Estimated by a model fitted to DFT

## rutile SnO2 [P42/mnm], Co_{i} migration, singly positive
estimated r²SCAN results
migration barrier: 0.62 eV

## β-Ga2O3 [C2/m], C_{i} migration, doubly positive
ML-estimated r²SCAN results
migration barrier: 1.36 eV

## 3C-SiC [F-43m], vacancy-mediated Cr diffusion on the C sublattice, doubly negative
surrogate r²SCAN results
migration barrier: 4.7 eV

## wurtzite BeO [P63mc], In_{i} migration, triply positive
estimated r²SCAN results
migration barrier: 1.8 eV

## zinc-blende BAs [F-43m], vacancy-mediated Hf diffusion on the B sublattice, singly negative
ML-predicted r²SCAN results
migration barrier: 3.59 eV

## fluorite-type CaF2 [Fm-3m], vacancy-mediated Ge diffusion on the Ca sublattice, doubly negative
ML-predicted r²SCAN results
migration barrier: 1.7 eV

## fcc Ni [Fm-3m], vacancy-mediated Sb diffusion on the Ni sublattice
ML-predicted r²SCAN results
migration barrier: 1.31 eV

## bixbyite Sc2O3 [Ia-3], F_{i} migration, singly negative
surrogate HSE06 results
migration barrier: 1.66 eV

## SiO2 [P3221], Ga migration by the interstitial mechanism, α-quartz, charge +1
ML-estimated r²SCAN results
migration barrier: 0.28 eV

## monoclinic ZrO2 [P21/c], Co_{i} migration, triply positive
ML-predicted r²SCAN results
migration barrier: 3.42 eV

## C54 TiSi2 [Fddd], vacancy-mediated Ta diffusion on the Si sublattice
ML-estimated r²SCAN results
migration barrier: 1.66 eV

## rutile TiO2 [P42/mnm], vacancy-mediated Fe diffusion on the Ti sublattice, net charge 0
surrogate HSE06 results
migration barrier: 1.91 eV

## YF3 [Pnma], Sr migration by the interstitial mechanism, orthorhombic, charge +2
estimated r²SCAN results
migration barrier: 1.79 eV

## rhombohedral LiTaO3 [R3c], Nb_{i} migration, doubly positive
ML-r²SCAN results
migration barrier: 2.22 eV

## garnet Y3Al5O12 [Ia-3d], Cr_{i} migration, triply positive
ML-HSE06 results
migration barrier: 1.2 eV

## tetragonal SrTiO3 [I4/mcm], Si_{i} migration, doubly positive
estimated r²SCAN results
migration barrier: 1.23 eV

## HfSiO4 [I41/amd], Sr migration by the interstitial mechanism, zircon-type, charge +2
ML-r²SCAN results
migration barrier: 0.37 eV

## rhombohedral YOF [R-3m], N_{i} migration, triply positive
ML-estimated r²SCAN results
migration barrier: 1.19 eV

## zinc-blende BN [F-43m], Cr_{i} migration, doubly positive
ML-estimated r²SCAN results
migration barrier: 2.47 eV

## wurtzite AlN [P63mc], Ti_{i} migration, net charge +4
surrogate r²SCAN results
migration barrier: 2.03 eV

## diamond-cubic Ge [Fd-3m], vacancy-mediated Na diffusion on the Ge sublattice, singly positive
surrogate r²SCAN results
migration barrier: 1.53 eV

## CdTe [F-43m], B migration by the interstitial mechanism, zinc-blende, charge -1
ML-estimated r²SCAN results
migration barrier: 0.76 eV

## cuprite Cu2O [Pn-3m], Co_{i} migration, singly positive
ML-estimated r²SCAN results
migration barrier: 0.64 eV

## GaAs [F-43m], O migration by the interstitial mechanism, zinc-blende, charge 0
ML-r²SCAN results
migration barrier: 1.96 eV